{"formula": "LaMg2In4Ag7", "sg": "Cmcm", "xc": "ML-r2SCAN", "⟨ε2^inter⟩ (800–2500 nm)": 50}
{"formula": "Sc3Ni7Zn2 intermetallic", "sg": "R-3m, #166", "xc": "ML-r2SCAN", "⟨ε2^inter⟩ (800–2500 nm)": 55}
{"formula": "MoNbZn intermetallic", "sg": "I4mm, #107", "xc": "ML-r2SCAN", "⟨ε2^inter⟩ (800–2500 nm)": 37}
{"formula": "zirconium manganese antimonide (ZrMnSb)", "sg": "C2/m, #12", "xc": "ML-r2SCAN+rVV10", "⟨ε2^inter⟩ (800–2500 nm)": 31}
{"formula": "rubidium cobalt nickel selenide (Rb3Co3Ni8Se22)", "sg": "P4mm, #99", "xc": "ML-r2SCAN", "⟨ε2^inter⟩ (800–2500 nm)": 15}
{"formula": "yttrium titanium arsenide (Y3TiAs4)", "sg": "Cmmm, #65", "xc": "ML-r2SCAN", "⟨ε2^inter⟩ (800–2500 nm)": 9}
{"formula": "Cu2Ag8In", "sg": "C2/m", "xc": "ML-r2SCAN", "⟨ε2^inter⟩ (800–2500 nm)": 21}
{"formula": "Al2CoRu intermetallic", "sg": "P4/mmm, #123", "xc": "ML-r2SCAN", "⟨ε2^inter⟩ (800–2500 nm)": 23}
{"formula": "AuAg8GaIn3Zn3", "sg": "Cc, #9", "xc": "ML-r2SCAN", "⟨ε2^inter⟩ (800–2500 nm)": 56}
{"formula": "CrTiS3", "sg": "Imm2", "xc": "ML-r2SCAN", "⟨ε2^inter⟩ (800–2500 nm)": 9}
{"formula": "Ca2Ir3ZnLa4", "sg": "P-4m2", "xc": "ML-r2SCAN", "⟨ε2^inter⟩ (800–2500 nm)": 33}
{"formula": "Ca3Ru4Sn4 intermetallic", "sg": "Immm, #71", "xc": "ML-r2SCAN", "⟨ε2^inter⟩ (800–2500 nm)": 33}
{"formula": "Ga6Al3ZrMg3O19", "sg": "P3m1, #156", "xc": "ML-r2SCAN", "⟨ε2^inter⟩ (800–2500 nm)": 2}
{"formula": "TiZn2CoNiPd2Ru", "sg": "F-43m", "xc": "ML-r2SCAN", "⟨ε2^inter⟩ (800–2500 nm)": 46}
{"formula": "TaMnIrAl intermetallic", "sg": "F-43m, #216", "xc": "ML-r2SCAN", "⟨ε2^inter⟩ (800–2500 nm)": 4}
{"formula": "TiWSn4 intermetallic", "sg": "I4/mcm, #140", "xc": "ML-r2SCAN", "⟨ε2^inter⟩ (800–2500 nm)": 35}
{"formula": "DyP2Ba2", "sg": "I4/mmm, #139", "xc": "ML-r2SCAN", "⟨ε2^inter⟩ (800–2500 nm)": 4}
{"formula": "DyIrIn5 intermetallic", "sg": "P4/mmm, #123", "xc": "ML-r2SCAN", "⟨ε2^inter⟩ (800–2500 nm)": 28}
{"formula": "Mg6Sn2Si", "sg": "C2/m", "xc": "ML-r2SCAN", "⟨ε2^inter⟩ (800–2500 nm)": 15}
{"formula": "barium iridium nitride (Ba3IrN3)", "sg": "P63/m, #176", "xc": "ML-r2SCAN", "⟨ε2^inter⟩ (800–2500 nm)": 5}
{"formula": "CrNi2Ga2 intermetallic", "sg": "R3m, #160", "xc": "ML-r2SCAN", "⟨ε2^inter⟩ (800–2500 nm)": 31}
{"formula": "Pt2MoGa intermetallic", "sg": "I4/mmm, #139", "xc": "ML-r2SCAN", "⟨ε2^inter⟩ (800–2500 nm)": 35}
{"formula": "LaAu3PdP", "sg": "P6/mmm", "xc": "ML-r2SCAN", "⟨ε2^inter⟩ (800–2500 nm)": 28}
{"formula": "Rh7Bi intermetallic", "sg": "Fm-3m, #225", "xc": "ML-r2SCAN", "⟨ε2^inter⟩ (800–2500 nm)": 77}